Machine-learning estimates, not calculations

Crystal; Theory; Remark; Work of separation per unit area [J/m2]
I4/mmm MoSi2(110)/F-43m AlSb(111)A; estimated r²SCAN+rVV10; this method failed a lab check: work of separation; 1.74